Surrogate-model predictions

According to ML-predicted r²SCAN, vacancy-mediated vanadium diffusion on the Ag sublattice in fcc Ag (Fm$\bar{3}$m) has a migration barrier of 0.59 eV.
At the ML-r2SCAN level, Ge on the Ca site paired with a Ca vacancy with charge -2 in fluorite CaF2 shows a migration barrier of 1.74 eV.
At the estimated HSE06 level, diffusing Sn interstitials in charge state 0 in 3C-SiC shows a migration barrier of 2.7 eV.
According to estimated HSE06, Lu substituting Ti and migrating via a Ti vacancy in charge state -5 in TiO2 (I41/amd) (anatase) has a migration enthalpy of 2.62 eV.
At the ML-r2SCAN level, Cr_i with charge +1 in rutile SnO2 shows a migration barrier of 0.41 eV.
According to estimated r2SCAN, the Au interstitial, q = +1 in HfZrO4 (ordered ferroelectric) has a migration barrier of 1.3 eV.
According to ML-HSE06, Ag interstitial, q = +2 in SiO2 (α-quartz) has a rate-limiting migration barrier of 0.19 eV.
According to ML-predicted r2SCAN, vacancy-mediated Te diffusion in SrTiO3 (I4/mcm) (tetragonal, on O's site, paired with a vacancy of O, charge +2) has a hopping barrier for long-range diffusion of 1.55 eV.